Surrogate-model predictions

Compound & Method & Remark & Work of separation [J/m²] \\
\hline
CuAu(101) on top of YVO4(100) & surrogate r²SCAN+rVV10 & this method failed a lab check: a work of adhesion's change between two substrates & 0.68 \\
Au(100) (Fm-3m)/ScNi2(100) (Fd-3m) junction & surrogate r²SCAN+rVV10 & - & 3.71 \\
Fm-3m Ac(111) on F-43m BAs(111)A & surrogate r²SCAN+rVV10 & this method failed a lab check: work of separation & 2.26 \\
Ni2In3(0001) (P-3m1)/TaO2(110) (P42/mnm) junction & surrogate r²SCAN+rVV10 & - & 1.19 \\
Fm-3m Pd(111) on C2/m CuAl(001) & surrogate r²SCAN+rVV10 & - & 4.12 \\
P21/m TaS3(10-2) on Pm-3m Ni3Si(110) & surrogate r²SCAN+rVV10 & - & 2.2 \\
Hf5Ge3(10-10) (P63/mcm)/HfO2(111) (Fm-3m) junction & surrogate r²SCAN+rVV10 & this method failed a lab check: work of separation & 1.96 \\
R-3m MgAl2Se4(0001) on Imma Ca3GeO(110) & surrogate r²SCAN+rVV10 & - & 0.43 \\
ScPt3(100) (Pm-3m)/TbN(100) (Fm-3m) junction & surrogate r²SCAN+rVV10 & this method failed a lab check: work of separation & 2.39 \\
CuAu(101) (P4/mmm)/ZnWO4(110) (P2/c) junction & surrogate r²SCAN+rVV10 & this method failed a lab check: work of separation & 0.97 \\
Mo3Te4(10-11) (R-3)/InTe(100) (Fm-3m) junction & surrogate r²SCAN+rVV10 & - & 0.5 \\
ScPd3(110) (Pm-3m)/SrTiO3(110) (Pm-3m) junction & surrogate r²SCAN+rVV10 & this method failed a lab check: work of separation & 1.91 \\
Pm-3m ThTe(100) on Fd-3m LuRh2(110) & surrogate r²SCAN+rVV10 & - & 4.76 \\
Al3Sc(111) on TaN(110) (rock salt structure) & surrogate r²SCAN+rVV10 & this method has passed no lab check, and failed one on pairs that react & 3.29 \\
Sb2Te(0001) (P-3m1)/HfGe2(001) (Cmcm) junction & surrogate r²SCAN+rVV10 & - & 0.74 \\
Sr(111) on top of Na2O(111) & surrogate r²SCAN+rVV10 & this method failed a lab check: a work of adhesion's change between two substrates & 0.36 \\
Ru(10-11) (P63/mmc)/FeSn(20-21) (P6/mmm) junction & surrogate r²SCAN+rVV10 & - & 3.99 \\
Al(100) (Fm-3m)/SiO2(10-10) (P3221) junction & surrogate r²SCAN+rVV10 & this method failed a lab check: work of separation & 2.34 \\
Re(0001) on YTaO4(−111) (M′-fergusonite structure) & surrogate r²SCAN+rVV10 & this method failed a lab check: a work of adhesion's change between two substrates & 1.5 \\
Pnma HfSi(001) on Pca21 ZrO2(110) & surrogate r²SCAN+rVV10 & this method failed a lab check: work of separation & 1.8 \\
YbHg(100) (Pm-3m)/Nb3Se4(10-10) (P63/m) junction & surrogate r²SCAN+rVV10 & - & 1.73 \\
I4/mmm ZrH2(101) on Im-3m Cr(100) & surrogate r²SCAN+rVV10 & - & 2.6 \\
MoTe2(0001) (P63/mmc)/RbHoS2(0001) (R-3m) junction & surrogate r²SCAN+rVV10 & - & 0.21 \\
Nb4N5(001) (I4/m)/OsAl2(001) (I4/mmm) junction & surrogate r²SCAN+rVV10 & this method failed a lab check: work of separation & 2.36 \\